Approximate values from a learned model for known or invented materials (not first-principles results).

When Sr23HgSi8O40 in P2 (calculated at 300 K) is calculated with ML-r²SCAN, the C_v-weighted anharmonic phonon linewidth as % of frequency is 5.74.